Values estimated by a neural network for known or invented materials (not calculations)

At the ML-r²SCAN level, a dilute solid solution of barium in cubic Ag (space group #225) shows a ΔH_sol (elemental solute reference) of 1.05 eV. At the ML-HSE06 level, orthorhombic Se3Si2 (space group #62) shows an estimated electronic band gap of 0.57 eV. At the ML-r²SCAN level, monoclinic Au9Sn7 (space group #6) shows a G of 17.5 GPa. According to ML-r2SCAN with HSE06 band edges, the RhPb2/InAlAs2(110) interface (remark: this method failed a lab check) has a Schottky barrier to the conduction band of 0.63 eV. According to ML-r²SCAN, the (001) surface plane of monoclinic NaO8Ta3 (space group #12) has a *CO adsorption energy ΔE from r2SCAN of -0.38 eV. At the ML-r2SCAN with HSE06 band edges level, N on S's site in BiAl2S4 (space group P4/nnc) (in the growth that favours it most) (remark: further charges may be stable) shows a ΔH_f (E_F = E_VBM + E_g/2) of 1.91 eV. According to ML-r2SCAN with HSE06 band edges, a C-on-N substitution (C_N) in orthorhombic Ca3N3V (space group #63) (in the growth environment that most promotes this defect) (remark: further charges may be stable) has a ΔH_f (E_F = E_VBM + E_g/2) of 1.16 eV. According to ML-r2SCAN+rVV10 with HSE06 band edges, a TiN(001)/CaO(110) stack has a Schottky barrier to the conduction band of 1.40 eV.